Estimates, from a fitted model

Columns: ML-estimated highest phonon frequency [cm⁻¹]; ML-estimated volume per atom [Å³/atom]; ML-estimated Hill shear modulus [gigapascals]; ML-estimated Debye temperature θ_D [kelvin]; ML-estimated enthalpy of formation [eV per atom]
Mg2CdS3 is 360, 23, 19.0, 293, -1.37
Nd2MnNiO6 double perovskite is 640, 11.4, 75, 430, -2.81
Li2Pb(HO)6 is 2500, 8.8, 22.8, 375, -1.28
Rb2AgBiBr6 is 180, 35, 8.2, 139, -1.22
Tm2Re2O7 [Fd-3m, #227] is 770, 12.0, 90, 427, -2.73
ZnCuF4 is 580, 11.4, 34.6, 392, -2.25
Rb5GeCr4NO15 is 1200, 17.0, 17.5, 284, -1.95
yttrium sesquiselenide [Pnma, #62] is 230, 26, 29.0, 255, -2.13
Nd7TlS6Cl10 is 320, 25, 22.8, 237, -2.44
NbAsF10 is 870, 15.4, 8.7, 208, -2.65
VFeTeO7 is 930, 12.7, 45.3, 425, -1.71
YZn2O4 is 650, 12.7, 54, 452, -2.56
CaYO4 is 800, 13.4, 39.7, 429, -2.77
AgAlSi2 is 400, 17.5, 40.2, 370, 0.01
CrCoN3 is 820, 9.5, 99, 588, -0.13
Mo0.97Nb0.03C0.98 is 640, 10.4, 232, 764, -0.21